Surrogate-model predictions

fcc Rh (111) on a B2 HoMg (100) substrate by ML-r²SCAN+rVV10 → work of separation 4.31 J/m²
cubic YZn (110) on a scheelite CaWO4 (001) substrate by ML-r²SCAN+rVV10 (remark: this method failed a lab check: work of separation) → work of separation 1.23 J/m²
F-43m GaAs(111)B on P63/mmc MnTe(0001) by ML-r²SCAN+rVV10 → work of separation 0.77 J/m²
Pmc21 ScAlN2(100) [wurtzite (11-20)] on P-3m1 MgBe2N2(0001) by ML-r²SCAN+rVV10 → work of separation 1.89 J/m²
anti-Ruddlesden-Popper Ca4P2O (001) on a trigonal B2O3 (01-11) substrate by ML-r²SCAN+rVV10 → work of separation 0.81 J/m²
orthorhombic NiGe (001) on a fcc Co (100) substrate by ML-r²SCAN+rVV10 → work of separation 3.46 J/m²
cubic TmMg (110) on a bcc Li (110) substrate by ML-r²SCAN+rVV10 → work of separation 1.47 J/m²
Im-3m W(110) on Pnma GdGaO3(100) by ML-r²SCAN+rVV10 (remark: this method failed a lab check: work of separation) → work of separation 2.3 J/m²